ML-PBEsol predicts that Ba₂Bi₂Te₄Pd₃ [Fm3̄m] has an E_form of -0.7 eV per atom.